Surrogate-model predictions

orthorhombic PtGe(011)/hexagonal NbN(10-12) / ML-estimated r²SCAN+rVV10 / work of separation 3.5 J/m²